These calculated values have been blurred a little, so none is exact

Y3Al5O12, N_O-V_O pair in charge state -1, garnet
functional: approximate r2SCAN
remark: At the highest saddle the closed shell isn't the lowest electronic state
energy barrier for diffusion (excluding formation) (along [1 -1 -1]): 3.89 eV

ZnS (F-43m), interstitial Ca diffusion, zinc-blende, charge +2
functional: approximate r2SCAN
rate-limiting migration barrier (in all three dimensions): 1.09 eV

litharge-type SnO, N_i [-1]
functional: approximate r2SCAN
remark: In r2SCAN a form with the displaced host atom further from the guest, or the host further rearranged, lies up to 0.5 eV below the lowest compact form
kinetic barrier to long-range diffusion (within the (0 0 1) plane): 1.45 eV

silicon, W interstitial [+1], unpaired electrons: 1
functional: approximate HSE06
remark: If the spin changes on the way, to 3 unpaired electrons, the barrier in r2SCAN could be as low as 2.05 eV; If the spin changes on the way, to 3 unpaired electrons, the barrier in HSE06 could be as low as 1.92 eV
activation energy for migration (in all three dimensions): 2.27 eV

bixbyite Sc2O3, mobile interstitial Cr with charge +3, unpaired electrons: 3
functional: approximate HSE06
remark: r2SCAN's barrier changed by -0.40 eV from the smaller supercell to the larger, so it may not be converged in the cell's size
migration barrier (in all three dimensions): 2.1 eV

C54 TiSi2, F_int
functional: approximate r2SCAN
migration enthalpy (along [3 0 -1]): 0.53 eV

zinc-blende ZnTe, Na interstitial carrying total charge +1
functional: approximate r2SCAN
activation energy for migration (in all three dimensions): 1.04 eV

HfO2 (Pca21), diffusing B interstitials in charge state +3, polar orthorhombic
functional: approximate HSE06
migration enthalpy (along [0 0 1]): 0.66 eV

CaF2 (Fm-3m), Sb atom at an interstitial site in charge state +3, fluorite-type
functional: approximate r2SCAN
remark: 4 of the search's elastic bands or relaxations gave no result, which could hide a lower path; r2SCAN's barrier changed by -0.60 eV from the smaller supercell to the larger, so it may not be converged in the cell's size
migration barrier (in all three dimensions): 2.09 eV

Al2O3 (R-3c), migration of interstitial Sb, corundum, charge +5
functional: approximate HSE06
remark: In r2SCAN a form with the displaced host atom further from the guest, or the host further rearranged, lies up to 0.7 eV below the lowest compact form
migration barrier (in all three dimensions): 4.15 eV

TiO2 (P42/mnm), Ar interstitial [0], rutile
functional: approximate r2SCAN
remark: In r2SCAN a form with the displaced host atom further from the guest, or the host further rearranged, lies up to 0.3 eV below the lowest compact form
energy barrier for diffusion (excluding formation) (along [0 0 1]): 0.79 eV

Si3N4 (P63/m), S_int, q = 0, β-phase
functional: approximate r2SCAN
rate-limiting migration barrier (along [0 0 1]): 0.31 eV

GaN, Cr interstitial [+3], wurtzite, unpaired electrons: 3
functional: approximate r2SCAN
rate-limiting migration barrier (within the (0 0 1) plane): 2.04 eV

Si2N2O (Cmc21), Fe migration by the interstitial mechanism, orthorhombic, charge +2, unpaired electrons: 4
functional: approximate r2SCAN
diffusion barrier (along [0 0 1]): 0.51 eV

rock-salt TiN, Ti-site W with an adjacent Ti vacancy
functional: approximate r2SCAN
migration enthalpy (in all three dimensions): 4.36 eV

InGaAs2 (P-4m2), interstitial La diffusion, ordered zinc-blende, charge +3
functional: approximate r2SCAN
energy barrier for diffusion (excluding formation) (within the (0 0 1) plane): 0.84 eV

zircon, ZrSiO4, +2 state of diffusing Zn interstitials
functional: approximate r2SCAN
migration barrier (along [0 0 1]): 0.26 eV

4H-SiC, Ar on interstitial sites with charge 0
functional: approximate HSE06
remark: At the highest saddle the closed shell isn't the lowest electronic state
migration enthalpy (within the (0 0 1) plane): 1.93 eV

GaP (F-43m), Mg_i in charge state +2, zinc-blende
functional: approximate r2SCAN
diffusion barrier (in all three dimensions): 0.59 eV